Surrogate-model predictions

1. monoclinic MgMoO4 (010) covered by cubic CaO (100): ML-predicted r2SCAN+rVV10 work of separation 0.5 J/m²
2. rhombohedral RbNdS2 (0001) covered by hexagonal Tb (0001): ML-predicted r2SCAN+rVV10 (remark: this method failed a lab check: work of separation) work of separation 0 J/m²
3. face-centered cubic Pd (110) covered by hexagonal Pt2B (10-10): ML-predicted r2SCAN+rVV10 work of separation 3.6 J/m²
4. monoclinic HfO2 (11-1) covered by hexagonal NbN (10-10): ML-predicted r2SCAN+rVV10 (remark: this method failed a lab check: work of separation) work of separation 1.3 J/m²
5. L12 NbRh3 (110) covered by Cu3Au-type VIr3 (110): ML-predicted r2SCAN+rVV10 work of separation 7.1 J/m²
6. rhombohedral B6As (01-12) covered by tetragonal TiH2 (101): ML-predicted r2SCAN+rVV10 (remark: this method failed a lab check: work of separation) work of separation 2.8 J/m²
7. L12 NbRh3 (111) covered by pyrite-type PdSb2 (100): ML-predicted r2SCAN+rVV10 work of separation 2.7 J/m²
8. β-NaFeO2-structured LiGaO2 (100)/CuPd (110) interface: ML-predicted r2SCAN+rVV10 (remark: this method failed a lab check: a work of adhesion's change between two substrates) work of separation 1.7 J/m²
9. P21/m HfS3(001) on Pn-3m Cu2O(110): ML-predicted r2SCAN+rVV10 work of separation 1.1 J/m²
10. cubic Mg2Sn (110) covered by monoclinic Nb2Se (001): ML-predicted r2SCAN+rVV10 (remark: this method failed a lab check: work of separation) work of separation 0.8 J/m²
11. monoclinic Al2O3 (100) covered by tetragonal BaCu2O2 (001): ML-predicted r2SCAN+rVV10 work of separation 0.9 J/m²
12. rhombohedral RbHoS2 (0001) covered by cubic TiW (111) [bcc (111)]: ML-predicted r2SCAN+rVV10 (remark: this method failed a lab check: work of separation) work of separation 0.8 J/m²